Surrogate-model predictions

ML-estimated r²SCAN+rVV10 predicts that Cu(111) on an Ac(100) substrate has a work of separation of 2.4 J/m².

ML-estimated r²SCAN+rVV10 predicts that MnPd(001) on a CaAg(010) substrate has a work of separation of 2 J/m².

ML-estimated r²SCAN+rVV10 predicts that LaZn(100) on a ZnP2(001) substrate (remark: this method failed a lab check: work of separation) has a work of separation of 1.9 J/m².

ML-estimated r²SCAN+rVV10 predicts that Pt(111) on a HfIr3(110) substrate has a work of separation of 4.8 J/m².

ML-estimated r²SCAN+rVV10 predicts that Nb5Ge3(110) on a t-ZrO2(100) substrate (remark: this method failed a lab check: work of separation) has a work of separation of 2.2 J/m².

ML-estimated r²SCAN+rVV10 gives ThTe(110) on a Bi2MgO6(110) substrate (remark: this method failed a lab check: work of separation) a work of separation of 7.1 J/m².

ML-estimated r²SCAN+rVV10 gives Pb(111) bonded to Hf-terminated SrHfO3(101) (remark: this method failed a lab check: a work of adhesion's change between two substrates) a work of separation of 0.6 J/m².

ML-estimated r²SCAN+rVV10 gives Fm-3m ScSe(100) on Fd-3m YNi2(100) a work of separation of 1.9 J/m².